A fitted model's guesses

ML-r²SCAN+rVV10 shifted to the HSE06 gap predicts that CsTlSe [Pnma] has a birefringence at long wavelengths of 0.201.
ML-r2SCAN gives Sr3Pt4Zn2 [C2/m] a cohesive energy of 4.22 eV/atom.